About these data: all values are estimated by a machine-learned model of the named method and are neither calculated nor measured. Some random noise has been added.

Property: pairing energy (neutral pair from neutral constituents, energy cost of separating the pair); system: a substitutional silver impurity neighboring gold in an interstitial position in Ge; ML-predicted HSE06 value: about 1.2 eV.
Estimated interstitial trapping energy for the dopant-decorated vacancy Mg2V in diamond cubic Si after capturing one O atom in an interstitial position (remark: all defects neutral) (ML-predicted HSE06): 2.0 eV.
Note that the ML-predicted HSE06 association energy (positive = bound) for neutral defects for Al at the Ge position neighboring an interstitial Pd atom in zinc-blende GeSi (an ordered alloy) is 1.4 eV.
Property: capture energy (drop in energy on adding one neutral interstitial to the neutral cluster); system: the defect in diamond cubic Si made by adding an interstitial Cr atom to the dopant-decorated vacancy N2V; ML-predicted HSE06 value: 2.2 eV.
Going by ML-predicted HSE06, the pair binding energy for neutral pair from neutral constituents (energy cost of separating the pair) for Ga on Ge's site next to O on Si's site in zinc-blende SiGe (F-43m, an ordered alloy) should be 1.3 eV.
Within ML-predicted HSE06, the pairing energy (neutral defects, isolated defects minus complex) for the W–Hf complex (W_{i}–Hf_{Si}) in diamond cubic Si comes to about 1.61 eV.
